Estimates, from a fitted model

For each compound: ML-estimated bulk modulus [GPa]; ML-estimated polycrystalline Young's modulus [GPa]; ML-estimated average atomic volume [Å³]
AlTe: 27.9, 37.1, 29
Gd<sub>2</sub>O<sub>7</sub>SrTm<sub>2</sub>: 135, 178, 14.4
As<sub>6</sub>Ca<sub>2</sub>S<sub>9</sub>Se<sub>12</sub>Sr<sub>10</sub>: 37.7, 48.6, 27
Fe<sub>1.5</sub>Mg<sub>0.5</sub>SiO<sub>4</sub>: 139, 152, 10.6
BaTiTe<sub>0.98</sub>C<sub>0.02</sub>O<sub>6</sub>: 84, 111, 14.8
TeS2: 16.3, 30.1, 26
H<sub>9</sub>ReSr (P6<sub>3</sub>/mmc): 26.4, 45.1, 9.7
La<sub>2</sub>O<sub>5</sub>Re (I4/m): 136, 160, 14.6
Sn<sub>0.3</sub>Ge<sub>0.7</sub>Se: 35.2, 40.7, 24
GdP<sub>4</sub>: 67, 93, 20
La<sub>2</sub>S<sub>7</sub>Zr<sub>2</sub> (Fd-3m): 79, 91, 23
Ca<sub>4</sub>MgSn<sub>3</sub>: 40.6, 61, 29
Sc<sub>0.8</sub>Zr<sub>0.3</sub>F<sub>3.2</sub>: 70, 106, 15.6
Gd<sub>0.2</sub>La<sub>0.8</sub>N (Fm-3m): 132, 171, 17.7
BeF<sub>5</sub>Na<sub>3</sub>: 41.3, 53, 12.1
ordered In<sub>0.5</sub>Al<sub>0.5</sub>F<sub>3</sub>: 23.6, 77, 12.6
Al2.01SiO3.79F2.21H0.43: 135, 229, 9.6
CeP<sub>2</sub>Tb: 94, 125, 24
AgNNbTi: 181, 202, 13.7
FeSe<sub>4</sub>W (Pnna): 37.5, 56, 21
ErMn: 61, 82, 21
AsF0.04MnNdO0.96: 75, 97, 18.4
Nb<sub>0.98</sub>Hf<sub>0.02</sub>C<sub>0.98</sub>: 298, 473, 11.1
Ge<sub>4</sub>Rh<sub>15</sub>: 234, 242, 13.9